We used a machine-learned model to estimate what the named method would give for every value below; these are not calculations or measurements. Some random noise has been added.

The ML-HSE06 value of the pair binding strength (energy by which the neutral pair lies below its separate neutral constituents) for a complex of substitutional Mg and a single Si atom replacing Ge at nearest-neighbour separation in germanium is 0.0 eV.
Turning to the nearest-neighbour pair of substitutional Sc and B occupying one Si site in silicon, the ML-HSE06 defect-pair binding energy (all species neutral, positive for attraction) amounts to 0.8 eV.
Applied to the Pt2Si/SiGe(110) interface with the S_i defect (remark: an idealized interface), ML-r2SCAN gives the minimum segregation energy (interface minus semiconductor interior, at the most favourable site) as -1.39 eV.
Going by ML-HSE06, the binding energy (cost of moving the two defects far apart, all species neutral) for a defect pair in SiGe, ordered as zinc blende (the real alloy is random) with Mg substituting for Si next to Cd substituting for Si should be 0.3 eV.
The ML-r2SCAN interfacial segregation energy for the Cl_i defect placed at the Sb-on-SiGe(110) interface (remark: an idealized interface) is about -3.2 eV.
[ML-r2SCAN+rVV10] The separation energy per unit area (after relaxation, impurity kept on the side that minimizes the energy) for SiC(110) (zinc blende structure) coated with Cd(0001), with 1 ML of Zr at the boundary (remark: this method failed its lab check) is about 2.49 J/m2.
ML-HSE06 predicts the defect binding energy (pair and separate parts all uncharged, positive means bound) for a complex of the Ag interstitial and Ag on the Ge sublattice at nearest-neighbour separation in SiGe (F-43m) to be 1.7 eV.
Next is a single Au interstitial where K meets Si(111) (remark: an idealized interface), where ML-r2SCAN puts the bulk-to-interface segregation energy at -3.37 eV.
Property: relaxed interfacial work of separation; system: NiSi(111) (MnP structure) covered first with B at 2.6 atoms per nm² and then with NiAl(110) (remark: not checked against measurements); ML-r2SCAN value: 2.72 J/m2.
